These calculated values have been blurred a little, so none is exact

Crystal; Symmetry; Case; Method; Remark; Result
ordered Hf0.5Zr0.5O2; No. 7; scandium incorporated on the hafnium sublattice paired with carbon incorporated on the oxygen sublattice (Sc_Hf–C_O), atomically ordered alloy; approximate hybrid DFT (HSE06); "the host may rearrange around C_O–Sc_Hf(+3); the host may rearrange around C_O(+4)"; binding energy (positive if they attract) (C_O(+4) + Sc_Hf(-1) → C_O–Sc_Hf(+3)) 1.16 eV
wurtzite GaN; P63mc; Mn on Ga's site next to Sn on Ga's site; approximate hybrid DFT (HSE06); -; binding energy (positive if they attract) (Fermi level at the valence band's top) -0.25 eV
zinc-blende CdTe; F-43m; In on Cd's site next to P on Te's site; approximate hybrid DFT (HSE06); -; binding energy (positive if they attract) (between neutral defects) 2.02 eV
theta-Al2O3; -; hydrogen at an interstitial site paired with an oxygen vacancy defect (H_i–Vac_O); approximate hybrid DFT (HSE06); the atom fills the vacancy; binding energy (positive if they attract) (v_O(0) + H_i(+1) → v_O–H_i(+1)) 2.16 eV
zinc-blende GaAs; F-43m; S on As's site next to a vacancy of As; approximate hybrid DFT (HSE06); "S_As–v_As can rearrange into a lower defect; v_As can rearrange into a lower defect"; binding energy (positive if they attract) (S_As(+1) + v_As(+1) → S_As–v_As(+2)) 0.21 eV
alpha-quartz SiO2; -; hafnium incorporated on the silicon sublattice paired with gallium incorporated on the silicon sublattice (Hf_Si–Ga_Si); approximate hybrid DFT (HSE06); Ga_Si–Hf_Si(0) has rearranged away from the named sites; binding energy (positive if they attract) (Ga_Si(0) + Hf_Si(0) → Ga_Si–Hf_Si(0)) 0.65 eV
wurtzite AlN; P63mc; Ga on Al's site next to a vacancy of N; approximate hybrid DFT (HSE06); -; binding energy (positive if they attract) (Ga_Al(0) + v_N(0) → Ga_Al–v_N(0)) 0.97 eV
zinc blende Si0.5Ge0.5; No. 216; silicon vacancy defect paired with arsenic incorporated on the silicon sublattice (Vac_Si–As_Si), atomically ordered alloy; approximate hybrid DFT (HSE06); As_Si–v_Si(-1) can rearrange into a lower defect; binding energy (positive if they attract) (Fermi level at mid-gap) 0.28 eV